These calculated values have been blurred a little, so none is exact.

Checked the approximate HSE06 hybrid DFT trap level Et − Ev (3+/2+) for yttrium replacing zirconium next to nitrogen replacing oxygen (YZr–NO) in HZO (Pc, ordered alloy phase) and got 1.88 eV.
Checked the approximate HSE06 hybrid DFT trap level Et − Ev (3+/1+) for a hydrogen interstitial next to an oxygen vacancy (H(i)–V(O)) in cubic yttrium oxide (Ia-3) (remark: the atom fills the vacancy) and got 1.84 eV.
According to approximate PBE0, the trap level Et − Ev (2−/3−) for an aluminum vacancy next to magnesium replacing aluminum (VAl–MgAl) in sapphire (alumina) (remark: Mg_Al–v_Al can rearrange into a lower defect) equals about 1.8 eV.
Result for boron replacing silicon next to aluminum replacing silicon (BSi–AlSi) in 3C-silicon carbide, approximate HSE06 hybrid DFT level, trap level Et − Ev (1−/2−): about 0.7 eV.
Approximate r2SCAN meta-GGA puts the trap level Et − Ev (1+/3−) for N on O's site next to a vacancy of Al in rhombohedral LaAlO3 (R-3c) at 1.58 eV.
The approximate HSE06 hybrid DFT data give the trap level Et − Ev (0/1−) for a sulfur vacancy next to niobium replacing molybdenum (VS–NbMo) in 2H-molybdenum disulfide as -0.31 eV.
System: hafnium replacing aluminum next to fluorine replacing oxygen (HfAl–FO) in rhombohedral perovskite lanthanum aluminate; functional: approximate PBE0; trap level Et − Ev (2+/1+): 5.6 eV.
The value we adopt for the approximate r2SCAN meta-GGA trap level Et − Ev (0/1−) of F on C's site next to Sc on Si's site in 4H-SiC (P63mc) is about 2.39 eV.
For a system consisting of gallium replacing aluminum next to calcium replacing aluminum (GaAl–CaAl) in sapphire (alumina), the approximate HSE06 hybrid DFT trap level Et − Ev (1+/0) is 0.49 eV.
Checked the approximate HSE06 hybrid DFT trap level Et − Ev (0/1−) for a sulfur vacancy next to molybdenum replacing tungsten (VS–MoW) in tungstenite (tungsten disulfide) (P6_3/mmc) and got about 0.99 eV.
For Be on B's site next to Si on As's site in cubic BAs (F-43m), the trap level Et − Ev (0/1−) at the approximate HSE06 hybrid DFT level of theory is 0.37 eV.
Using approximate HSE06 hybrid DFT, we find that the trap level Et − Ev (2−/3−) for lithium replacing gallium next to cadmium replacing gallium (LiGa–CdGa) in wurtzite gallium nitride (P6_3mc) is about 1.76 eV.
Our approximate HSE06 hybrid DFT estimate of the trap level Et − Ev (1−/2−) for Li on Zn's site next to a vacancy of Zn in wurtzite ZnO (P63mc) is 1.10 eV.
The short answer is that the approximate r2SCAN meta-GGA trap level Et − Ev (8+/6+) for an oxygen vacancy next to carbon replacing oxygen (VO–CO) in polar orthorhombic hafnium oxide (Pca2_1) (remark: the host may rearrange around C_O–v_O(+8); C_O–v_O(+8) may not be converged; the host may rearrange around C_O–v_O(+6); C_O–v_O(+6) may not be converged) is 0.33 eV.
